Calculated results with some random noise added

{"formula": "InGaZnO4", "sg": "P2/m", "case": "In vacancy with Sn at a site normally held by In as its nearest neighbour, an ordered alloy", "xc": "approximate HSE06", "remark": "the host may rearrange around Sn_In–v_In(+1)", "transition level for +1/-1 relative to the VBM [eV]": 0.73}
{"formula": "HfO2", "sg": "Pca21", "case": "yttrium in place of one hafnium atom beside a N_O substitution", "xc": "approximate HSE06", "energy of the 0/-2 transition above the valence band top [eV]": 1.49}
{"formula": "Hf0.5Zr0.5O2 in hafnia's polar orthorhombic form, with Hf and Zr in alternate (001) planes", "case": "F_O-La_Hf complex", "xc": "approximate HSE06", "-1/-2 thermodynamic level (from VBM) [eV]": 5.53}